Surrogate-model predictions

4H-SiC, vacancy–Sr defect pair (V(Si)–Sr(C)) / ML-predicted hybrid DFT (HSE06) (remark: shallow levels aren't counted) / (+1/+3) transition level above the valence band 0.62 eV